ML-DFT (r2SCAN) predicts that Mg$_{3}$Sn$_{5}$ in P4/mmm, #123 has an interband ε2 (1 eV) of 54.5.

ML-r²SCAN+U predicts that Ca$_{4}$ZnFe$_{3}$O$_{12}$ in Im$\bar{3}$m, #229 has an interband ε2 (1 eV) of 6.6.

ML-r²SCAN+rVV10 gives As$_{6}$SnBi$_{2}$ in Amm2, #38 an interband ε2 (1 eV) of 35.8.

ML-DFT (r2SCAN) predicts that V$_{9}$Ga$_{3}$Cu$_{8}$ in Fmmm, #69 has an interband ε2 (1 eV) of 32.1.

ML-DFT (r2SCAN) predicts that Mg$_{6}$IrRh$_{5}$ in Cmmm, #65 has an interband ε2 (1 eV) of 11.3.

ML-DFT (r2SCAN) predicts that TbPtSi in Pnma has an interband ε2 (1 eV) of 20.0.

ML-DFT (r2SCAN) gives BaPt2SnSb in P4/nmm an interband ε2 (1 eV) of 23.4.

ML-DFT (r2SCAN) predicts that Hf2NiIrCu2Zn2 in P3m1 has an interband ε2 (1 eV) of 34.9.

ML-DFT (r2SCAN) gives SrYMgIn in F$\bar{4}$3m, #216 an interband ε2 (1 eV) of 28.4.

ML-DFT (r2SCAN) gives Ba$_{11}$Ag$_{2}$Pd$_{4}$Au$_{8}$ in I$\bar{4}$m2, #119 an interband ε2 (1 eV) of 22.2.

ML-DFT (r2SCAN) predicts that Ca$_{2}$ScAu$_{3}$ in Cmmm, #65 has an interband ε2 (1 eV) of 15.1.

ML-DFT (r2SCAN) gives Rh$_{5}$ZnNi$_{4}$ in Aem2, #39 an interband ε2 (1 eV) of 68.

ML-DFT (r2SCAN) gives HfAsS in Immm an interband ε2 (1 eV) of 9.0.

ML-r²SCAN+rVV10 gives Ba$_{2}$InBi$_{2}$ in Cmc2$_{1}$, #36 an interband ε2 (1 eV) of 6.1.

ML-DFT (r2SCAN) gives Ca$_{2}$Ti$_{9}$Ga$_{7}$Cu$_{7}$ in P$\bar{4}$m2, #115 an interband ε2 (1 eV) of 35.1.

ML-DFT (r2SCAN) gives YAg$_{2}$Sn$_{2}$ in I4/mmm, #139 an interband ε2 (1 eV) of 32.6.